Approximate values from a learned model for real and hypothetical materials:

Fr2SeF6 (No. 164) / ML-r²SCAN / average electron effective mass 2.27 m₀
Co3ZnB (Pm-3m), neutral Zn vacancy, Zn-rich / ML-r²SCAN / defect formation enthalpy ΔHf 2.05 eV
Mg3Al4Ge6 (P-3m1), (10-10) surface / ML-r²SCAN / γ_surf 0.79 J/m^2
Tl2Ag2NpS4 (No. 12) / ML-r²SCAN / total (electronic + ionic) dielectric constant 23.6
LaTiNbO6 (No. 42), La–Ti antisite pair, charge: 0 / ML-r²SCAN / energy cost of swapping two nearby atoms 2.93 eV
Ta2VRu5B2 (No. 127) / ML-r²SCAN / plasma frequency ωp 2.82 eV
YS/InP(001) interface / ML-r²SCAN / specific interface energy γi 0.10 J/m^2
Mg(HSeO3)2 (P21/c), at 300 K / ML-r²SCAN / isotope-pure lattice thermal conductivity (LTC) 2.74 W/m·K
Zr(10-10)/ML α-In2Se3 (tetrahedral In down) contact / ML-r2SCAN+rVV10 with HSE06 band edges (remark: this method failed a lab check) / n-type barrier height 0.40 eV
β-Al1.25In0.5Ga0.25O3–β-Ga2O3 heterointerface (substrate: β-Al0.25Ga1.75O3(010)) / an ML model of a dielectric-dependent hybrid + SOC (remark: this method failed a lab check) / conduction band offset ΔEc (positive if lower in the first layer) -0.38 eV
Ti4Pd3Au2 (No. 12) / ML-PBEsol / bulk resistivity at room temperature 79 μΩ cm
MgCdSn2As4 (I-4), Fe on Cd's site / ML-HSE06 (remark: further charges may be stable) / transition level ε(1-/0) measured from the VBM 1.06 eV
alpha-hafnium nitride iodide(001) slab, from the bulk band edges / ML-r2SCAN+rVV10 / ionization potential 5.77 eV
Ra2MgPoO6 (No. 225), neutral magnesium-site vacancy, in the magnesium-rich limit / ML-r²SCAN / defect formation enthalpy ΔHf 8.99 eV
KNbO3–SrZrO3 heterointerface (substrate: KTaO3(001)) / an ML model of a dielectric-dependent hybrid + SOC (remark: this method failed a lab check) / conduction band offset ΔEc (positive if lower in the first layer) 2.57 eV
ScHf6N4 (No. 194) / ML-r²SCAN / enthalpy of formation -1.45 eV per atom
amorphous SiO2/HfO2 stack with an oxide layer whose cations are 75% phosphorus and 25% carbon / ML-r²SCAN (remark: a learned potential made the glass; this method failed a lab check; the HfO2 is largely crystalline) / Vt shift -0.558 V
Sr5Li4Ag6Br8Cl12(001) slab (No. 63) / ML-r²SCAN / ionization potential 6.54 eV
TlZnInF6 (No. 74) / ML-r²SCAN / effective mass of holes 4.1 m₀
Sr5Sb4(201) slab (No. 64), from the bulk band edges / ML-HSE06 / ionization potential 3.57 eV
HoNi3B2 (No. 26) / ML-r²SCAN / bulk resistivity at room temperature 56 μΩ cm
InSb0.25P0.75–AlSb0.9375As0.0625 heterointerface (substrate: ZnTe(001)) / ML-HSE06 + SOC (remark: this method failed a lab check) / conduction band offset ΔEc (positive if lower in the first layer) 1.00 eV
MgCa/amorphous HfO2 stack / ML-r²SCAN (remark: a learned potential made the glass; this method failed a lab check) / eWF 3.20 eV
Ge (germanium) (No. 141), dilute Nb dopant / ML-r²SCAN / dissolution energy from the elemental solute 1.06 eV